Surrogate-model predictions

Within ML-r2SCAN+rVV10, the rock-salt LiF(100)/tetragonal SnF4(001) interface is found to have a work per unit area to separate the interface into two free surfaces of 0.15 J m-2.